Approximate values from a learned model for possibly hypothetical materials (not simulated directly).

formula & symmetry & system & functional & result \\
\hline
rhombohedral Hf$_{9}$MgN & R$\bar{3}$m, rhombohedral & Mg vacancy (V$_{Mg}$) diffusion, ion charge: 2, path: the easiest & ML-HSE06 on a learned potential's paths & migration energy 1.2 eV \\
tetragonal Ga$_{2}$GeO$_{5}$ & I4$_{1}$/amd, tetragonal & - & ML-vdW-DF3-opt2 & estimated band gap E$_{g}$ 2.5 eV \\